Surrogate-model predictions

Calculations on the NaTaO₃(120)/Sr(111) interface with surrogate r²SCAN+rVV10 (remark: this method failed a lab check: a work of adhesion's change between two substrates) yield a work of separation of 1.1 J/m². Calculations on a film of PdCoO₂(0001) (R3̄m) on Ti(0001) (P6₃/mmc) with surrogate r²SCAN+rVV10 yield a work of separation of 7.1 J/m². With surrogate r²SCAN+rVV10, we obtain for Rh(111) on Pd2Si(10−11) (Fe2P structure) (remark: this method has passed no lab check, and failed one on pairs that react) a work of separation of 3.6 J/m². Calculations on a film of Mo₃B₂(100) (P4/mbm) on RbHoSe₂(101̄4) (R3̄m) with surrogate r²SCAN+rVV10 (remark: this method failed a lab check: work of separation) yield a work of separation of 1.4 J/m². With surrogate r²SCAN+rVV10, we obtain for a film of GaSe(0001) (P6̄m2) on SrGa₂Te₄(110) (Cccm) a work of separation of 0.2 J/m². Calculations on a film of VIr₃(111) (Pm3̄m) on YPt₂(111) (Fd3̄m) with surrogate r²SCAN+rVV10 yield a work of separation of 4.3 J/m². Calculations on a film of Sc₅Si₃(0001) (P6₃/mcm) on AgScSe₂(0001) (P3̄m1) with surrogate r²SCAN+rVV10 (remark: this method failed a lab check: work of separation) yield a work of separation of 2.6 J/m². With surrogate r²SCAN+rVV10, we obtain for a film of HfSe₃(001) (P2₁/m) on Ca₂Ta₂O₇(110) (Fd3̄m) a work of separation of 0.3 J/m². Calculations on P-62m Pd2Si(10-10) on Fd-3m TiW(110) [bcc (110)] with surrogate r²SCAN+rVV10 yield a work of separation of 4.3 J/m². Calculations on F-43m TiCoSb(100) on P4/nmm BiOBr(001) with surrogate r²SCAN+rVV10 yield a work of separation of 0.9 J/m². With surrogate r²SCAN+rVV10, we obtain for a film of Ba₃Nb₂O₈(011̄2) (R3̄m) on Ca₃WO₆(101̄) (P2₁/c) a work of separation of 1.3 J/m². Calculations on C2/m Sr2Ru3O10(10-1) on R-3m LiCoO2(10-14) with surrogate r²SCAN+rVV10 (remark: this method failed a lab check: work of separation) yield a work of separation of 1.8 J/m². With surrogate r²SCAN+rVV10, we obtain for the YF₃(010)/Rh(001) interface (remark: this method failed a lab check: a work of adhesion's change between two substrates) a work of separation of 0.6 J/m². Calculations on a film of HfO₂(100) (Pca2₁) on BiVO₄(010) (Pbcn) with surrogate r²SCAN+rVV10 yield a work of separation of 1.8 J/m². With surrogate r²SCAN+rVV10, we obtain for Im-3m Na(110) on Im-3m Ta(111) a work of separation of 1.4 J/m². Calculations on a film of V₂AlC(0001) (P6₃/mmc) on SiO₂(101̄1) (P3₂21) with surrogate r²SCAN+rVV10 (remark: this method failed a lab check: work of separation) yield a work of separation of 3.3 J/m². With surrogate r²SCAN+rVV10, we obtain for P63/mmc Cr2AlC(0001) on R-3 Mo3Te4(11-20) a work of separation of 2.3 J/m². Calculations on a film of TaSi₂(101̄0) (P6₄22) on Ag(100) (Fm3̄m) with surrogate r²SCAN+rVV10 yield a work of separation of 2.2 J/m². With surrogate r²SCAN+rVV10, we obtain for a film of InP(100) (F4̄3m) on Ba₂CaWO₆(110) (I4/m) a work of separation of 1.3 J/m². Calculations on a film of TiSi₂(001) (Fddd) on Pd(110) (Fm3̄m) with surrogate r²SCAN+rVV10 yield a work of separation of 4.2 J/m². With surrogate r²SCAN+rVV10, we obtain for a film of Pr₂O₂Se(011̄1) (P3̄m1) on AgCuS(010) (Cmcm) a work of separation of 0.7 J/m². Calculations on a film of Co(101̄0) (P6₃/mmc) on TiSi(001) (Pnma) with surrogate r²SCAN+rVV10 yield a work of separation of 3.5 J/m². Calculations on the WB(112)/Ni(111) interface with surrogate r²SCAN+rVV10 (remark: this method has passed no lab check, and failed one on pairs that react) yield a work of separation of 4.5 J/m². With surrogate r²SCAN+rVV10, we obtain for a film of AuZn(110) (Pm3̄m) on HfB₂(101̄1) (P6/mmm) a work of separation of 2.8 J/m². With surrogate r²SCAN+rVV10, we obtain for P-43m Cu3TaTe4(100) on Fm-3m Li2S(110) a work of separation of 0.5 J/m². Calculations on a film of Be(0001) (P6₃/mmc) on GaP(111)B (F4̄3m) with surrogate r²SCAN+rVV10 (remark: this method failed a lab check: work of separation) yield a work of separation of 1.4 J/m². With surrogate r²SCAN+rVV10, we obtain for a film of Ca₃Ti₂O₇(100) (Cmc2₁) on GaAs(110) (F4̄3m) a work of separation of 0.6 J/m². With surrogate r²SCAN+rVV10, we obtain for Im-3m Fe(111) on Fm-3m Th(111) a work of separation of 4 J/m². Calculations on a film of CaI₂(0001) (P3̄m1) on Li₃As(0001) (P6₃/mmc) with surrogate r²SCAN+rVV10 yield a work of separation of 0.2 J/m². Calculations on a film of Tb(101̄1) (P6₃/mmc) on Re(0001) (P6₃/mmc) with surrogate r²SCAN+rVV10 yield a work of separation of 3.6 J/m². Calculations on P6222 TaGe2(10-10) on Pna21 MgGeN2(100) with surrogate r²SCAN+rVV10 (remark: this method failed a lab check: work of separation) yield a work of separation of 2.6 J/m². Calculations on a film of Nb₃Sn(110) (Pm3̄n) on NbB₂(101̄1) (P6/mmm) with surrogate r²SCAN+rVV10 yield a work of separation of 4.4 J/m².